Estimates, from a fitted model

Columns: ML-estimated band gap [electron-volts]; ML-estimated formation enthalpy [eV/atom]
CuInS0.23Se1.77 | 0.98, -0.52
Sr3Ge0.2Si0.8O5 | 5.42, -3.24
LaS0.97Se0.03F | 2.76, -3.38
As1 Ba2 Cu2 S5 | 1.95, -1.15
As2 Ca2 Zn1 | 1.49, -1.04
Bi1 I3 Pd2 S2 (Cmcm) | 1.05, -0.36
Rb1 Se4 Sm1 Sn1 | 1.89, -1.32
Ca0.69Ge0.31S | 2.63, -1.72
HfTl2PbS3.6O0.4 | 1.74, -1.01
Ba3Mn0.97Nb2Fe0.03O9 | 2.43, -3.10
Cd1 Ga1 Sb1 Te1 | 0.96, -0.33
PrCoGe2S7 | 1.78, -0.94
BaZnP0.9As0.1F | 1.61, -2.05
As1 Bi1 O8 Se2 (P2_1/c) | 3.69, -1.14
La1 Te6 Tl9 | 0.46, -0.49
CeTa0.1Nb0.9O4 | 3.17, -3.46
Ca2 O6 P1 Sm1 | 5.92, -3.42
Bi1.8Nd0.2O3 | 2.96, -1.49
Ba1 Ga2 Te4 (I4/mcm) | 1.31, -0.92
Cu0.4275Tl0.0225Ag0.5InTe2 | 0.90, -0.31
AgAl5S8 | 3.33, -1.22
Mo2 O7 Sr1 (P-1) | 3.54, -2.35
Li4BrN | 2.74, -0.91
H2 Si3 | 2.17, 0.04
Cs1 Sb1 Se3 Zn1 | 1.86, -0.79
C3 Ca1 Mn1 Rb3 | 1.67, 0.05
P1 Rb2 S4 Tl1 | 2.86, -0.94
Se3 Tl2 | 1.08, -0.23
KNbGeO5 | 3.73, -2.45
Ag1 La2 Nb1 O6 | 3.09, -2.98
Ag7 As2 O10 Sb1 | 1.78, -0.87
N2 Zn1 | 3.22, 0.12